Surrogate-model predictions

## hexagonal NbN(10-10)/B2 NdHg(110) junction
ML-r²SCAN+rVV10 results
work of separation: 2.23 J/m²